Rough figures, taken from calculations and perturbed at random

Compound, System, Functional, Remark, (3+/2+) charge transition level above the VBM [eV]
ferroelectric orthorhombic HfO2, Si-Ta pair (Si_Hf–Ta_Hf), approximate HSE06 hybrid DFT, the host may rearrange around Si_Hf–Ta_Hf(+3), 0.09